# Neural-network predictions for materials that may not exist (not first-principles results)

When the amorphous SiO₂/HfO₂ interface modified by an oxide layer of 75 at.% Th and 25 at.% Pr on a cation basis is calculated with ML-r²SCAN (remark: a learned potential made the glass; this method failed a lab check; the HfO2 is largely crystalline), the threshold shift is -0.441 V.
We ran ML-r²SCAN on the amorphous SiO₂/HfO₂ interface modified by an oxide layer of 75 at.% Th and 25 at.% Ce on a cation basis (remark: a learned potential made the glass; this method failed a lab check; the HfO2 is largely crystalline) and found that its threshold shift is -0.440 V.
We ran ML-r²SCAN on GeO_x-inserted amorphous SiO₂/HfO₂ at a cation dose of 10.9×10¹⁴ cm⁻² (remark: a learned potential made the glass; this method failed a lab check; the HfO2 is largely crystalline) and found that its threshold shift is -0.060 V.
When the amorphous SiO₂/HfO₂ interface modified by an oxide layer of 75 at.% Ce and 25 at.% Be on a cation basis is calculated with ML-r²SCAN (remark: a learned potential made the glass; this method failed a lab check; the HfO2 is largely crystalline), the threshold shift is -0.424 V.
When the amorphous SiO₂/HfO₂ interface modified by an oxide layer of 75 at.% Dy and 25 at.% Sm on a cation basis is calculated with ML-r²SCAN (remark: a learned potential made the glass; this method failed a lab check; the HfO2 is largely crystalline), the threshold shift is -0.415 V.
When amorphous SiO2/HfO2 with an oxide layer of 50% P and 50% Zr, at 3.6×10¹⁴ cations/cm² is calculated with ML-r²SCAN (remark: a learned potential made the glass; this method failed a lab check; the HfO2 is largely crystalline), the threshold shift is -0.293 V.
We ran ML-r²SCAN on the amorphous SiO₂/HfO₂ interface modified by an oxide layer of 50 at.% Li and 50 at.% Ta on a cation basis (remark: a learned potential made the glass; this method failed a lab check; the HfO2 is largely crystalline) and found that its threshold shift is -0.634 V.
We ran ML-r²SCAN on amorphous SiO2/HfO2 with an oxide layer of 50% Cs and 50% Ra (remark: a learned potential made the glass; this method failed a lab check; the HfO2 is largely crystalline) and found that its threshold shift is -1.801 V.
We ran ML-r²SCAN on TeO_x-inserted amorphous SiO₂/HfO₂ at a cation dose of 10.9×10¹⁴ cm⁻² (remark: a learned potential made the glass; this method failed a lab check; the HfO2 is largely crystalline) and found that its threshold shift is -0.913 V.
We ran ML-r²SCAN on the amorphous SiO₂/HfO₂ interface modified by an oxide layer of 75 at.% Tc and 25 at.% Pa on a cation basis (remark: a learned potential made the glass; this method failed a lab check; the HfO2 is largely crystalline) and found that its threshold shift is -0.216 V.
When the amorphous SiO₂/HfO₂ interface modified by an oxide layer of 50 at.% Ga and 50 at.% La on a cation basis is calculated with ML-r²SCAN (remark: a learned potential made the glass; this method failed a lab check; the HfO2 is largely crystalline), the threshold shift is -0.357 V.
We ran ML-r²SCAN on the amorphous SiO₂/HfO₂ interface modified by an oxide layer of 50 at.% Tc and 50 at.% Zr on a cation basis (remark: a learned potential made the glass; this method failed a lab check; the HfO2 is largely crystalline) and found that its threshold shift is -0.204 V.
When the amorphous SiO₂/HfO₂ interface modified by an oxide layer of 75 at.% Ga and 25 at.% Pb on a cation basis is calculated with ML-r²SCAN (remark: a learned potential made the glass; this method failed a lab check; the HfO2 is largely crystalline), the threshold shift is -0.269 V.
When amorphous SiO2/HfO2 with an oxide layer of 75% Rb and 25% Be is calculated with ML-r²SCAN (remark: a learned potential made the glass; this method failed a lab check; the HfO2 is largely crystalline), the threshold shift is -1.804 V.
When the amorphous SiO₂/HfO₂ interface modified by an oxide layer of 75 at.% Yb and 25 at.% Nd on a cation basis is calculated with ML-r²SCAN (remark: a learned potential made the glass; this method failed a lab check; the HfO2 is largely crystalline), the threshold shift is -0.349 V.
When the amorphous SiO₂/HfO₂ interface modified by an oxide layer of 50 at.% Ac and 50 at.% Sc on a cation basis is calculated with ML-r²SCAN (remark: a learned potential made the glass; this method failed a lab check; the HfO2 is largely crystalline), the threshold shift is -0.413 V.